Surrogate-model predictions

cubic DyH2(111) covered by tetragonal PdHg(101) | ML-estimated r²SCAN+rVV10 | interface separation energy: 2 J/m2
orthorhombic HfSi2(010) covered by tetragonal Sn(100) | ML-estimated r²SCAN+rVV10 | interface separation energy: 2.24 J/m2
P4/nmm ZrSiSe(001) on P63/mmc Ta2AlC(0001) | ML-estimated r²SCAN+rVV10 | interface separation energy: 2.36 J/m2
Pm-3m Ti3AlN(110) on P63/mmc WB2(0001) | ML-estimated r²SCAN+rVV10 | interface separation energy: 5.33 J/m2
tetragonal BaTe2(112) covered by rhombohedral NiS(11-20) | ML-estimated r²SCAN+rVV10 (remark: this method failed a lab check: work of separation) | interface separation energy: 0.7 J/m2
rhombohedral CaCO3(10-14) covered by cubic BaSnO3(100) | ML-estimated r²SCAN+rVV10 | interface separation energy: 0.93 J/m2
Fd-3m YNi2(110) on P42/mnm TaO2(100) | ML-estimated r²SCAN+rVV10 | interface separation energy: 2.39 J/m2
tetragonal CaHI(001) covered by orthorhombic FeB(001) | ML-estimated r²SCAN+rVV10 (remark: this method failed a lab check: work of separation) | interface separation energy: 0.1 J/m2
orthorhombic La2TiO5(001) covered by cubic Li2S(110) | ML-estimated r²SCAN+rVV10 | interface separation energy: 1.33 J/m2
trigonal Se(10-10) covered by cubic ZrIr3(111) | ML-estimated r²SCAN+rVV10 (remark: this method failed a lab check: work of separation) | interface separation energy: 3.02 J/m2
Fm-3m Pd(110) on I4/mmm SnF4(001) | ML-estimated r²SCAN+rVV10 (remark: this method failed a lab check: work of separation) | interface separation energy: 0.53 J/m2
rhombohedral Bi2Se3(0001) covered by ZrSi2-type HfGe2(010) | ML-estimated r²SCAN+rVV10 (remark: this method failed a lab check: work of separation) | interface separation energy: 0.99 J/m2
orthorhombic SnS(100) covered by trigonal HfTe2(0001) | ML-estimated r²SCAN+rVV10 (remark: this method failed a lab check: work of separation) | interface separation energy: 0.33 J/m2
fcc Pt(110) covered by Td-WTe2(001) | ML-estimated r²SCAN+rVV10 | interface separation energy: 1.7 J/m2
PtCoO2(01−12) covered by Re(0001) | ML-estimated r²SCAN+rVV10 (remark: this method has passed no lab check, and failed one on pairs that react) | work of interfacial separation per unit area: 3.13 J/m2
trigonal CaZn2P2(10-11) covered by α-Pa(101) | ML-estimated r²SCAN+rVV10 (remark: this method failed a lab check: work of separation) | interface separation energy: 2.16 J/m2
Pm-3m LaCd(111) on Pm-3m SrTl(100) | ML-estimated r²SCAN+rVV10 | interface separation energy: 1.8 J/m2
monoclinic ZrTe3(001) covered by rhombohedral B13C2(01-12) | ML-estimated r²SCAN+rVV10 | interface separation energy: 1.14 J/m2
tetragonal CuGaS2(110) covered by orthorhombic Ru2Si(010) | ML-estimated r²SCAN+rVV10 (remark: this method failed a lab check: work of separation) | interface separation energy: 1.89 J/m2
hexagonal MgTe(10-10) covered by orthorhombic SrCaSi(100) | ML-estimated r²SCAN+rVV10 | interface separation energy: 0.93 J/m2
tetragonal CuInSe2(101) covered by hexagonal MgTe(11-20) | ML-estimated r²SCAN+rVV10 | interface separation energy: 0.54 J/m2
rhombohedral KHoS2(10-14) covered by TaN(10-11) [P-6m2] | ML-estimated r²SCAN+rVV10 (remark: this method failed a lab check: work of separation) | interface separation energy: 2.07 J/m2
monoclinic ScAl3N4(010) [wurtzite (11-20)] covered by hexagonal BaAg5(11-21) | ML-estimated r²SCAN+rVV10 (remark: this method failed a lab check: work of separation) | interface separation energy: 1.22 J/m2
hexagonal TaB2(10-12) covered by tetragonal Ni3P(100) | ML-estimated r²SCAN+rVV10 | interface separation energy: 4.25 J/m2